ML-r2SCAN meta-GGA predicts that sodium fluoborate in Pmn2$_1$ has an I$_{IR}$ of the strongest band of 607 km/mol.

ML-r2SCAN meta-GGA gives CaB$_2$C$_2$ in P4/mbm a Poisson ratio (ν) of 0.202.

ML-r2SCAN+rVV10 gives SrSiPb$_3$Au$_2$S$_3$O$_4$ in P$\bar{1}$ a κ$_{min}$ of 0.424 W m-1 K-1.

ML-r2SCAN+rVV10 gives melt-quenched amorphous La$_{0.75}$Ta$_{0.19}$Y$_{0.06}$O$_{1.69}$ (remark: a learned potential made the glass) a mean number of nearest neighbours around a cation of 6.58.

ML-r2SCAN meta-GGA gives LaRb$_3$Se$_2$O$_9$ in P6$_3$/mmc an elastic modulus of 64 GPa.

ML-r2SCAN+U gives Sn$_2$MnO$_5$ in Cmcm a site magnetic moment (max.) of 4.2 μ_B.

ML-r2SCAN meta-GGA predicts that Y3NiRh2 in P4/mmm (remark: probably metallic, and in good metals electrons carry most of the heat) has a κ$_{min}$ of 0.675 W m-1 K-1.

ML-r2SCAN+rVV10 predicts that Cu(111) in contact with rock salt-structured ZrC(001) has an interfacial separation of 2.13 Å.

ML-r2SCAN meta-GGA gives Cs4YSc3S8 in R-3m a volume of 26.7 A^3/atom.

ML-r2SCAN meta-GGA gives ScLaMn$_2$S$_4$ in I$\bar{4}$2m (at 300 kelvin) a phononic part of the thermal conductivity of 1.97 W m-1 K-1.

ML-r2SCAN meta-GGA gives VTlSc$_3$S$_7$ in P6$_3$ a vibrational contribution to the free energy at 600 K of -129 meV per atom.

ML-r2SCAN+rVV10 shifted to the HSE06 gap gives Cs12TiAl2S10 in P-1 a photon energy at which the direct absorption coefficient reaches 10 μm⁻¹ of 3.57 eV.

ML-r2SCAN shifted to the HSE06 gap predicts that Na6Ti2SnO9 in Pmmm has a photon energy at which the direct absorption coefficient reaches 1 μm⁻¹ of 5.21 eV.

ML-r2SCAN+rVV10 gives CaEr2Se4 in Pnma an incompressibility K of 57 GPa.

ML-r2SCAN meta-GGA gives Bi$_2$PtZr$_6$ in P$\bar{6}$2m a maximum Drude plasma frequency of 4.96 eV.

ML-r2SCAN meta-GGA predicts that the (131) surface of Sc6GeTe3S2 in C2/m has an isotropic surface stress f (tensile positive) of 1.67 N/m.

ML-r2SCAN shifted to the HSE06 gap predicts that ZrLa$_2$S$_5$ in Pnma has a photon energy at which the direct absorption coefficient reaches 10 μm⁻¹ of 3.06 eV.

ML-r2SCAN+rVV10 predicts that Ta$_5$In$_3$Li$_3$ in P$\bar{4}$3m has a total magnetic moment per atom of 0.001 μB per atom.

ML-r2SCAN+rVV10 gives AgLi$_4$I$_5$ in P3m1 a hole effective mass in the ab plane of 1.01 mₑ.

ML-r2SCAN shifted to the HSE06 gap gives InEuTeO$_6$ in P312 an estimated offset of the absorption onset above the band gap of 0.072 eV.

ML-r2SCAN+U gives Sm$_8$Sb$_7$RuO$_{24}$ in P$\bar{1}$ (at 300 kelvin) a coherence contribution to lattice thermal conductivity in percent of 19.3.

ML-r2SCAN meta-GGA predicts that LaCd3Ga9Bi4O24 in Cmc21 has a maximum longitudinal piezoelectric modulus e of 0.31 C/m2.

ML-r2SCAN meta-GGA predicts that Mg$_2$Ir$_2$NiMnV$_2$ in Pm has an elastic constant C$_{12}$ of 87 GPa.

ML-r2SCAN meta-GGA predicts that ZnRh$_4$Y$_2$P$_3$ in P$\bar{4}$m2 has a cohesive energy E$_c$ including the spin-orbit interaction of 5.22 eV atom⁻¹.